Machine-learning estimates for known or invented materials (not first-principles results).

Crystal, Symmetry, Case, Functional, Remark, Result
"SiO2-Y2O3-MgO glass (23.5 mol% Y2O3 and 16 mol% MgO, balance SiO2)", -, -, an ML model of a learned potential, -, mass density ρm 3.6 g/cc
triclinic Sc2Mg2Se5, No. 2, Sc(Mg) center, ML-r2SCAN with HSE06 band edges, further charges may be stable, E(0/+) - E_VBM 1.9 eV
monoclinic Ta4MnBa23O32, No. 8, -, ML-DFT-r2SCAN, -, bulk elastic modulus 76 GPa
ScFe3BPbO8, P-1, at 300 K, ML-r2SCAN+U, -, lattice contribution to thermal conductivity in the isotopically pure limit 2.4 W m⁻¹ K⁻¹
Na2ZrO3, R3m, (11-20) surface, ML-DFT-r2SCAN, -, ionisation energy 4.6 eV
"Lu2O3-Ta2O5-HfO2 glass (26.9 mol% Lu2O3 and 26.9 mol% Ta2O5, balance HfO2)", -, -, ML-r2SCAN+rVV10, a learned potential made the glass, tensile modulus 119 GPa
orthorhombic Zr2AcC3, No. 70, -, ML-DFT-r2SCAN, -, bulk elastic modulus 162 GPa
orthorhombic RhAgSi2, No. 26, (110) surface, "ML-BEEF-vdW, on RPBE's structures", -, O adsorption energy (BEEF-vdW) -0.8 eV
Ni4In13, I4132, -, ML-DFT-r2SCAN, -, bulk elastic modulus 73 GPa
orthorhombic Al2SiO5, No. 62, "Va(O)^0 center, O-rich", ML-DFT-r2SCAN, -, ΔEf 6.0 eV
monoclinic Ta2Fe2O7, No. 15, -, ML-r2SCAN+U+rVV10, -, low-frequency dielectric constant 13
Ga3Te3Cl2F, Pm, (001) surface, ML-r2SCAN+D4, -, ionisation energy 7.0 eV
rhombohedral TmRbO2, No. 166, Zr(Tm) center, ML-DD-RSH-CAM, further charges may be stable; 4f levels left out, E(0/+) - E_VBM 6.2 eV
orthorhombic GaZnCa10Po6, No. 36, -, ML-DFT-r2SCAN, -, shear modulus 17 GPa
"SiO2-CaO-GeO2 glass (34 mol% CaO and 30 mol% GeO2, balance SiO2)", -, -, ML-r2SCAN+rVV10, a learned potential made the glass, material density 3.2 g/cc
orthorhombic Ti2HfS, No. 63, (131) surface, ML-DFT-r2SCAN, -, workfunction 3.6 eV
Ba2MnGeO6, P-6, at 300 K, ML-r2SCAN+U, -, lattice contribution to thermal conductivity in the isotopically pure limit 7 W m⁻¹ K⁻¹
amorphous SiO2/HfO2 with an oxide layer of 50% Cs and 50% Sr, -, -, ML-DFT-r2SCAN, a learned potential made the glass; this method failed a lab check; the HfO2 is largely crystalline, gate threshold voltage shift -1.79 V
"P-3m1 Ta2C(01-11) on P21/c La2SiO5(10-1), fit 3", -, -, ML-r2SCAN+rVV10 with HSE06 band edges, this method failed a lab check, Schottky barrier Φn 2.2 eV
monoclinic Zr2Ca3GeN6, No. 12, -, ML-DFT-r2SCAN, -, electron band mass 0.4 m0
AlWB MAB phase, -, "Va(Al)^0 center, Al-rich", ML-DFT-r2SCAN, -, ΔEf 0.7 eV
GaSb2O4Cl, P4/mmm, -, ML-DFT-r2SCAN, -, effective hole mass 0.8 m0
NiIn2O4, Fd-3m, (100) surface, ML-DFT-r2SCAN, -, ionisation energy 5.4 eV
orthorhombic AlBe4LiP4, No. 35, (010) surface, ML-DFT-PBEsol, -, ionisation energy 4.7 eV